Machine-learning estimates, not calculations

crystal & space group & case & functional & result \\
\hline
polar orthorhombic HfO2 & - & interstitial Cd atom [0] & surrogate r2SCAN & rate-limiting migration barrier 1.44 eV \\
BAs & F-43m & +1 state of Au in interstitial configuration, zinc-blende & ML-predicted r2SCAN & hopping barrier for long-range diffusion 1.17 eV \\
TiO2 & I41/amd & Mn migration by the interstitial mechanism, anatase, charge +1 & surrogate HSE06 & long-range migration barrier 1.08 eV \\
zinc-blende ZnSe & - & In_Zn–V_Zn pair carrying total charge -1 & ML-predicted r2SCAN & migration energy 1.53 eV \\
tetragonal SrTiO3 & - & interstitial As atom, q = +5 & estimated r2SCAN & diffusion barrier 1.86 eV \\
ZrN & - & Fe_Zr–V_Zr pair, rock-salt & ML-predicted r2SCAN & migration barrier 3.45 eV \\
BeO & - & W interstitial, q = +2, wurtzite & ML-HSE06 & long-range migration barrier 2.25 eV \\
SiC & - & vacancy-assisted Sn on Si sites (with V_Si) with charge 0, 3C & estimated HSE06 & diffusion barrier 5.97 eV \\
CoSi2 & - & Cr_Si–V_Si pair, fluorite-type & ML-predicted r2SCAN & migration enthalpy 1.87 eV \\
rutile GeO2 & - & Sr_Ge–V_Ge pair [-6] & ML-HSE06 & migration barrier 2.65 eV \\
litharge-type SnO & - & interstitially diffusing Co in charge state 0 & estimated r2SCAN & kinetic barrier to long-range diffusion 0.6 eV \\
Al2O3 & R-3c & interstitial Bi diffusion, corundum, charge +5 & ML-predicted HSE06 & long-range migration barrier 4.59 eV \\
ZnO & P63mc & interstitially diffusing Co in charge state +1, wurtzite & ML-predicted r2SCAN & long-range migration barrier 0.75 eV \\
Sc2O3 & - & vacancy-mediated Cl_O (V_O partner) carrying total charge +1, bixbyite & estimated r2SCAN & migration barrier 3.02 eV \\
LaAlO3 & R-3c & S in interstitial configuration in the +2 charge state, rhombohedral & ML-predicted r2SCAN & energy barrier for diffusion (excluding formation) 1.68 eV \\
wurtzite GaN & - & substitutional Se on the N sublattice diffusing with a N vacancy [+2] & ML-r2SCAN & long-range migration barrier 4.29 eV \\